crystal; symmetry; theory; bulk modulus K [GPa]
BaPtSc; P4/nmm; ML-r2SCAN+rVV10; 34.2
Ac2BeHfPd2RuSi; P4mm; ML-r2SCAN meta-GGA; 87
K2SnS3 (potassium trithiostannate); Imm2; ML-r2SCAN meta-GGA; 20.8
NiSO4; P2/m; ML-r2SCAN+rVV10; 85
MgO8Zn7; Pnna; ML-r2SCAN meta-GGA; 141
CoCuZr2; P21/m; ML-r2SCAN meta-GGA; 126
La3Si4Sr; Imm2; ML-r2SCAN+rVV10; 66
Co3MnNi9Pt2Ta6; Cmmm; ML-r2SCAN meta-GGA; 234